Estimated by a model fitted to DFT

| crystal | functional | remark | work of separation per unit area [J/m^2] |
|---|---|---|---|
| gallium arsenide (111)B covered by Sc$_5$Ge$_3$(0001) | surrogate r2SCAN+rVV10 | this method failed a lab check: work of separation | 2.47 |
| cubic carbon(111) covered by Ba$_2$ZrO$_4$(001) | surrogate r2SCAN+rVV10 | - | 0.1 |